Surrogate-model predictions

Pt(111) covered by SrSn(001) was studied in estimated r²SCAN+rVV10, where its W_sep equals 2.7 J m⁻².